Surrogate-model predictions

Within surrogate r2SCAN+rVV10, body-centered tetragonal In (001) deposited on fcc Cu (100) is found to have a work of separation (WoS) of 2.2 J m⁻².

D03 LaMg₃ (110) deposited on pyrochlore La₂Zr₂O₇ (110) was studied in surrogate r2SCAN+rVV10 (remark: this method failed a lab check: work of separation), where its work of separation (WoS) equals 0.9 J m⁻².

Within surrogate r2SCAN+rVV10, Fm-3m Co(100) on Pnma Cr3C2(101) is found to have a work of separation (WoS) of 4.5 J m⁻².

I4/mmm NbPd3(101) on Fm-3m K2O(111) was studied in surrogate r2SCAN+rVV10 (remark: this method failed a lab check: work of separation), where its work of separation (WoS) equals 1.2 J m⁻².

Within surrogate r2SCAN+rVV10, TiSi₂ (001) (Cmcm) deposited on cubic Fe (100) is found to have a work of separation (WoS) of 4.8 J m⁻².

spinel Mg₂GeO₄ (110) deposited on hexagonal CuAlO₂ (10-10) was studied in surrogate r2SCAN+rVV10, where its work of separation (WoS) equals 1 J m⁻².

Within surrogate r2SCAN+rVV10, perovskite Ti₃AlC (100) deposited on L12 Ni₃Si (110) is found to have a work of separation (WoS) of 4.6 J m⁻².

Within surrogate r2SCAN+rVV10, L12 VRh₃ (111) deposited on tetragonal TiAl₃ (101) is found to have a work of separation (WoS) of 4.4 J m⁻².

Within surrogate r2SCAN+rVV10, hexagonal Ru₇B₃ (10-10) deposited on tetragonal Li₂CN₂ (101) (remark: this method failed a lab check: work of separation) is found to have a work of separation (WoS) of 1.2 J m⁻².

cubic Fe₃O₄ (110) deposited on cubic Cu₃NbSe₄ (110) was studied in surrogate r2SCAN+rVV10 (remark: this method failed a lab check: work of separation), where its work of separation (WoS) equals 1.3 J m⁻².

Within surrogate r2SCAN+rVV10, tetragonal Y₂BiO₂ (101) deposited on orthorhombic PdGe (011) is found to have a work of separation (WoS) of 1.2 J m⁻².

Within surrogate r2SCAN+rVV10, antifluorite Ir₂P (110) deposited on α-BiNbO₄ (010) (remark: this method failed a lab check: work of separation) is found to have a work of separation (WoS) of 0.7 J m⁻².

hexagonal Zr₅Al₃C (10-10) deposited on cubic Fe₃O₄ (110) was studied in surrogate r2SCAN+rVV10, where its work of separation (WoS) equals 2.8 J m⁻².

K (110) on a B-terminated MgB₂ (10−14) substrate was studied in surrogate r2SCAN+rVV10 (remark: this method has passed no lab check, and failed one on pairs that react), where its interfacial cleavage energy equals 1 J m⁻².

CuZn (110) on an YF₃ (001) substrate was studied in surrogate r2SCAN+rVV10 (remark: this method failed a lab check: a work of adhesion's change between two substrates), where its interfacial cleavage energy equals 0.6 J m⁻².

Within surrogate r2SCAN+rVV10, Pm-3m Sr3SnO(110) on Pnnm PtGe2(110) is found to have a work of separation (WoS) of 1.5 J m⁻².

hexagonal CaAgAs (0001) deposited on trigonal La₂O₂S (0001) was studied in surrogate r2SCAN+rVV10, where its work of separation (WoS) equals 0.7 J m⁻².

Within surrogate r2SCAN+rVV10, hexagonal NbAu₂ (10-10) deposited on η′-Cu₆Sn₅ (100) is found to have a work of separation (WoS) of 3.2 J m⁻².

hexagonal Ti (0001) deposited on fcc Cu (110) was studied in surrogate r2SCAN+rVV10, where its work of separation (WoS) equals 4.1 J m⁻².

Within surrogate r2SCAN+rVV10, cubic LaCd (100) deposited on tetragonal Ti₅Se₄ (100) is found to have a work of separation (WoS) of 1.3 J m⁻².

fcc Co (111) deposited on β-K₂SO₄ (001) was studied in surrogate r2SCAN+rVV10 (remark: this method failed a lab check: work of separation), where its work of separation (WoS) equals 0.3 J m⁻².

cubic Lu₂Ti₂O₇ (110) deposited on orthorhombic BaMgF₄ (010) was studied in surrogate r2SCAN+rVV10, where its work of separation (WoS) equals 0.7 J m⁻².

cubic C (110) deposited on half-Heusler TmNiSb (110) was studied in surrogate r2SCAN+rVV10, where its work of separation (WoS) equals 3.1 J m⁻².

orthorhombic ZrSi (001) deposited on orthorhombic SiS₂ (110) was studied in surrogate r2SCAN+rVV10 (remark: this method failed a lab check: work of separation), where its work of separation (WoS) equals 0.7 J m⁻².